Estimates, from a fitted model

Columns: ML-estimated thermal conductivity [W/m·K]; ML-estimated rigidity modulus [GPa]; ML-estimated θ_D [kelvin]
Zn0.84Be0.036Hg0.004Mg0.12Se is 3.12 26.9 269
RbAlSe2 is 1.19 8.7 162
V4GeTe4 is 1.91 29.0 228
Li3BiS3 is 0.93 18.3 260
P21 KCSeO3F3 is 0.90 8.1 216
Sm8BiAuBr9 is 0.60 15.8 171
Cs3SnAs7 is 0.72 9.6 150
Nb2PdS6 is 13.0 25.4 269
Eu3F7O4SbSi is 1.80 34.8 315
InIO is 2.81 17.7 177
Rb2InAgBr6 is 0.54 9.4 146
MnAsSe3 is 3.41 17.8 195
ZnCu2S2 is 1.29 33.6 290
K0.2Li0.8H3F4 is 1.77 10.3 332
I2O7 is 5.6 23.7 275